Approximate values: calculated results with some random noise added.

The approximate r²SCAN with hybrid band edges result for the electron barrier of Si0.8Ga0.2O1.9/single-layer WS2 (remark: a learned potential made the glass; this method failed its lab check) is about 1.67 eV.
As for Dy0.6Si0.4O1.7/SiGe3 (remark: a learned potential made the glass; this method failed its lab check; 4f levels left out), the electron barrier with approximate r²SCAN with hybrid band edges comes out at 3.1 eV.
For a Fe3Si (111) contact to Y2SiO5 (10-1) (remark: this method failed a lab check: a barrier's change between two metals on one substrate), approximate r²SCAN+rVV10 with HSE06 band edges gives the electron barrier as 2.71 eV.
The approximate r²SCAN+rVV10 with HSE06 band edges prediction for the electron barrier of a CuAl (001) contact to SrF2 (111) (remark: this method failed a lab check: a barrier's change between two metals on one substrate) is about 1.46 eV.
Within the approximate r²SCAN+rVV10 with HSE06 band edges approximation, the electron barrier for the Cu (111)/SrSnO3 (001) interface takes the value 0.01 eV.
Within approximate r²SCAN+rVV10 with HSE06 band edges, the electron barrier for a FeAl6 (001) contact to hexagonal CdSe (10-10) (remark: this method failed a lab check: a barrier's change between two metals on one substrate) comes to about -0.88 eV.
Going by approximate r²SCAN with HSE06 band edges, the electron barrier for Y5Sn3/InP (100) (remark: this method failed its lab check) should be -0.1 eV.
The approximate r²SCAN with HSE06 band edges electron barrier for ZrGa2/O-terminated diamond (100) (remark: this method failed its lab check) is about 2.91 eV.
The electron barrier that approximate r²SCAN+rVV10 with HSE06 band edges assigns to a CoSi (100) contact to cubic CsPbBr3 (100) (remark: this method failed a lab check: a barrier's change between two metals on one substrate) is -0.09 eV.
Q: What is the approximate r²SCAN+rVV10 with HSE06 band edges electron barrier for a Hf5Al3N (10-10) contact to ZnGa2O4 (110) (remark: this method failed a lab check: a barrier's change between two metals on one substrate)? A: -0.1 eV.
According to approximate r²SCAN with hybrid band edges, the electron barrier for Zr0.7Hf0.3O1.22N0.52/4H-SiC (remark: a learned potential made the glass; this method failed a lab check: barrier for electrons) equals about -0.46 eV.
Approximate r²SCAN with HSE06 band edges puts the electron barrier for Sm/InAlP2 (110) (remark: this method failed a lab check: a barrier's change between two contacts on one III–V crystal; this method failed a lab check: a barrier's change between two nitrides or other such compounds on Si or Ge; 4f levels left out) at about 0.81 eV.
For reference, the approximate r²SCAN with HSE06 band edges electron barrier for WIr/AlGaN2 (10-10) (remark: this method failed its lab check) is 0.94 eV.
Within the approximate r²SCAN+rVV10 with HSE06 band edges approximation, the electron barrier for the Tl (0001)/MgF2 (101) interface takes the value about 2.49 eV.
Checked the approximate r²SCAN with HSE06 band edges electron barrier for WGe2 on AlGaN2(10-10) (remark: this method failed its lab check) and got about 1.25 eV.
For the electron barrier of a CuAl2 (101) contact to La2SiO5 (10-1) (remark: this method failed a lab check: a barrier's change between two metals on one substrate), approximate r²SCAN+rVV10 with HSE06 band edges yields 1.8 eV.
Density functional theory with approximate r²SCAN with HSE06 band edges puts the electron barrier for Ti5Si3/Si (111), with segregated Ge (remark: this method failed its lab check) at 0.38 eV.
